Estimates from a network trained on simulations for known or invented materials (not first-principles results):

Calculations on CrZnAl14O16 [#47] with ML-r2SCAN+U yield an electron band mass of 0.65 mₑ.
With ML-r2SCAN+rVV10, we obtain for glassy Ta14.7Bi12.3Y7.2O65.9 (remark: a learned potential made the glass) an E_form of -2.72 eV atom⁻¹.